Machine-learning estimates, not calculations

{"formula": "Y3Al5O12", "sg": "Ia-3d", "case": "interstitial Ga diffusion, garnet, charge +3", "xc": "ML-predicted r2SCAN", "hopping barrier for long-range diffusion [eV]": 0.87}
{"formula": "CaF2", "case": "Cl_F–V_F pair in charge state +1, fluorite-type", "xc": "surrogate r2SCAN", "kinetic barrier to long-range diffusion [eV]": 1.75}
{"formula": "HfSiO4", "case": "diffusing Ti interstitials with charge +1, zircon-type", "xc": "ML-r2SCAN", "migration energy [eV]": 0.72}
{"formula": "zinc-blende CdTe", "case": "+3 state of mobile interstitial La", "xc": "ML-r2SCAN", "migration enthalpy [eV]": 1.12}